The numbers that follow are not calculations or measurements: all are machine-learned estimates of what the specified method would give. Some random noise has been added.

For reference, the ML-HSE06 pair binding energy (energy of the isolated neutral defects minus that of the neutral pair) for the Ta_i defect in the first coordination shell of an interstitial Mo atom in Ge is about 1.7 eV.
With exchange and correlation described by ML-HSE06, the pairing energy (isolated neutral defects minus neutral pair, positive if bound) for Si (Fd-3m) containing interstitial F and Pt occupying one Si site as nearest neighbours is 1.4 eV.
Modelling a substitutional Ti atom in the first coordination shell of Mn on the Ge sublattice in germanium (remark: all defects neutral) with ML-HSE06, one finds that the defect-defect binding energy is 1.41 eV.
Q: What is the ML-HSE06 interstitial detachment energy (cost of moving the added interstitial far from the cluster, all species neutral) for a single Cr interstitial added to a single Mg2V defect in Si (Fd-3m)? A: 2.2 eV.
The value we adopt for the ML-HSE06 pairing energy (isolated neutral defects minus neutral pair, positive if bound) of a complex of the F_i defect and Ag at an interstitial site at nearest-neighbour separation in silicon is 0.56 eV.
The ML-HSE06 data give the neutral complex binding energy for the F-on-Ge substitution as a nearest neighbour of the Ta_Si substitutional defect in SiGe, ordered as zinc blende (the real alloy is random) as about 2.6 eV.
At the ML-HSE06 level, the binding energy (separated minus paired, all defects neutral) for a single Ga atom replacing Si directly beside the Br-on-Ge substitution in SiGe, ordered as zinc blende (the real alloy is random) is 1.80 eV.
ML-HSE06 pair binding energy (neutral charge states, negative if unbound) for the Ti interstitial next to substitutional Sc on the Si site in Si (Fd-3m): about 1.88 eV.
Evaluating the pair binding energy (energy of the isolated neutral defects minus that of the neutral pair) for substitutional Pt on the Ge site in the first coordination shell of a single Zr atom replacing Si in SiGe (F-43m) with ML-HSE06 gives 1.71 eV.
For the full dissociation energy (cost of separating the cluster into a vacancy and individual dopants, all neutral) of a vacancy whose nearest neighbours include three P in silicon, ML-HSE06 yields 4.80 eV.
Checked the ML-HSE06 pair binding energy (energy of the isolated neutral defects minus that of the neutral pair) for the Au_i defect next to interstitial Au in germanium and got about 1.0 eV.
Turning to the Cu_i defect added to a vacancy whose nearest neighbours include one P in Si (Fd-3m), the ML-HSE06 incremental binding energy (separate cluster and interstitial minus the combined complex, all neutral) amounts to 3.8 eV.
We consider the complex formed when an interstitial Li atom joins the vacancy-dopant cluster In3V in silicon, for which the ML-HSE06 interstitial binding energy (relative to the existing neutral cluster and a distant neutral interstitial, positive if bound) is 0.9 eV.
In the case of the defect in Si (Fd-3m) made by adding one Ru atom in an interstitial position to a cluster of one Se substituted next to a vacancy, the sequential binding energy (energy with which the preformed neutral cluster holds one further neutral interstitial) from ML-HSE06 is 3.9 eV.
For Si (Fd-3m) containing a single Nb interstitial and substitutional Mn as nearest neighbours, the binding energy (energy released when two neutral defects form a neutral pair) expected from ML-HSE06 is 2.9 eV.
Note that the ML-HSE06 neutral binding energy (referenced to the two isolated neutral defects, positive if pairing is favoured) for the first-neighbour pair formed by the Li-on-Si substitution and a single vanadium atom replacing Ge in SiGe, ordered as zinc blende (the real alloy is random) is about 2.74 eV.
